According to ML-r2SCAN+rVV10, a-(SnO2)0.708(In2O3)0.124(ZnO)0.169 (remark: a learned potential made the glass) has a ρ of 6.6 g/cm^3.
At the ML-r2SCAN level, the (11-20) surface of U2Pd2Sn [R3m, rhombohedral] shows a DFT-r2SCAN CO adsorption energy of -1.7 eV.
According to ML-r2SCAN+U+rVV10 and HSE06, CoThCl6 [P-1, triclinic] has a total (electronic + ionic) dielectric constant of 7.
According to ML-G0W0 with spin-orbit coupling, Lu2Ti2O7 [Fd-3m] has an estimated E_gap of 4.5 eV.
According to ML-r2SCAN with HSE06's shift, a-Ge11Te53Se36 (remark: a learned potential made the glass; this method failed a lab check) has an estimated Tauc band gap of 0.8 eV.
At the ML-r2SCAN level, AuCu on a BAs(001) substrate shows an interfacial energy of 0.8 J/m².
At the ML-r2SCAN+rVV10 level, a stack of two Mn3S4 monolayers (remark: this method failed a lab check) shows a W_sep of 0.43 J/m².
According to ML-r2SCAN, La4Ir11 [P-3m1] has an average linear thermal expansion coefficient at 300 K of 8 ×10⁻⁶ K⁻¹.